README: all listed values are machine-learned estimates of what the stated method would give and should not be cited as calculations or measurements. Some random noise has been added.

Applied to Co at an interstitial site at an interface site in the Ti<sub>2</sub>N/Si(001) stack (remark: an idealized interface), ML-estimated r2SCAN meta-GGA gives the dopant segregation energy as -2.6 eV.
In ML-estimated r2SCAN meta-GGA, the segregation energy (final minus initial energy as the dopant leaves the semiconductor interior for the best interface site) associated with Ti<sub>3</sub>Pt<sub>5</sub> on Si(111) with substitutional Sb at the interface (remark: an idealized interface) is -0.7 eV.
ML-estimated r2SCAN meta-GGA predicts the best-site segregation energy (interface minus semiconductor interior) for Se on the Si sublattice sitting between the NbCrN film and the Si(001) surface (remark: an idealized interface) to be about -2.25 eV.
Turning to the Be/Ge(110) interface with one Ga atom in place of a host Ge atom (remark: an idealized interface), the ML-estimated r2SCAN meta-GGA minimum segregation energy (interface minus semiconductor interior, at the most favourable site) amounts to -0.65 eV.
When MoIr<sub>3</sub> on SiGe(001) with a single Al interstitial at the interface (remark: an idealized interface) is treated with ML-estimated r2SCAN meta-GGA, the segregation energy (minimum dopant energy over interface sites minus its energy within the semiconductor) is about -4.2 eV.
The dopant segregation energy (positive if the dopant prefers the semiconductor interior to every interface site) obtained with ML-estimated r2SCAN meta-GGA for a single Zn atom replacing Si at the interface of Si(001) with an overlayer of Sr (remark: an idealized interface) is -1.7 eV.
The ML-estimated r2SCAN meta-GGA segregation energy (dopant energy at the best interface site minus that inside the semiconductor) for an interstitial Cl atom at the W (bcc)/SiGe(110) interface (remark: an idealized interface) is -2.3 eV.
The table lists the ML-estimated r2SCAN meta-GGA segregation energy for the O_i defect at the LaRu<sub>2</sub>/Ge(001) interface (remark: an idealized interface) as -2.5 eV.
If ML-estimated r2SCAN meta-GGA is used for Be on the Ge sublattice at the Ge(110) face beneath a layer of TaC (remark: an idealized interface), the resulting interface segregation energy (lowest-energy interface site minus semiconductor bulk site) is about -0.7 eV.
Next is a single Al interstitial at an interface site in the CaGe/Ge(001) stack (remark: an idealized interface), where ML-estimated r2SCAN meta-GGA puts the segregation energy at -1.60 eV.
ML-estimated r2SCAN meta-GGA | B at a site normally held by Si sitting between the V<sub>3</sub>Ge film and the Si(111) surface (remark: an idealized interface) | segregation energy (best interface site versus semiconductor bulk, negative values favour pile-up) | -1.8 eV
ML-estimated r2SCAN meta-GGA predicts the energy of segregation (dopant at the optimal interface site minus dopant in the semiconductor) for one Zr atom in an interstitial position at the interface of Si(001) with an overlayer of W (remark: an idealized interface) to be about -2.8 eV.
The entry for interstitial Nb at the interface of Si(110) with an overlayer of YZn<sub>3</sub> (remark: an idealized interface) records the ML-estimated r2SCAN meta-GGA minimum segregation energy (interface minus semiconductor interior, at the most favourable site) as -2.3 eV.
For reference, the ML-estimated r2SCAN meta-GGA dopant segregation energy for substitutional Se where Nb (bcc) meets SiGe(110) (remark: an idealized interface) is -2.49 eV.
